Calculated results with some random noise added

## baddeleyite (zirconium oxide), La_Zr-Ge_Zr
approximate hybrid DFT (HSE06) results
acceptor ionization energy (1-/0): 1.55 eV

## InGaZnO4 (P2/m), vacancy of O next to interstitial H, an ordered alloy
approximate hybrid DFT (HSE06) results
remark: v_O–H_i(+3) may not be converged
(1+/3+) defect level above the top of the valence band: 2.03 eV